A fitted model's guesses for possibly hypothetical materials:

1. LaNdO3 in #62, La interstitial: ML-DD-RSH-CAM (remark: further charges may be stable; 4f levels left out) transition level above valence band (0/-1) 5.74 eV
2. Nb2NiRuSn2 in #122, Al at the Sn position: ML-HSE06 (remark: further charges may be stable) transition level above valence band (0/-1) 0.00 eV
3. SrCoAs2O7 in #14, N at the O position: ML-HSE06 (remark: further charges may be stable) transition level above valence band (0/-1) 2.01 eV
4. Na4Sr2SiP4 in Cc, Sr on Na's site: ML-DD-RSH-CAM (remark: further charges may be stable) transition level above valence band (0/-1) 2.18 eV
5. TaVAg2S3O3 in #2, Ag vacancy: ML-HSE06 (remark: further charges may be stable) transition level above valence band (0/-1) 0.15 eV
6. Ca2Al2O5 in Fmmm, Ca on Al's site: ML-HSE06 (remark: further charges may be stable) transition level above valence band (0/-1) 0.67 eV
7. CaMg3GeRuO8 in #2, S at the O position: ML-r²SCAN with HSE06 band edges (remark: further charges may be stable) transition level above valence band (0/-1) 2.34 eV
8. La2NiTiO6 in #11, Ti interstitial: ML-r²SCAN with HSE06 band edges (remark: further charges may be stable) transition level above valence band (0/-1) 3.63 eV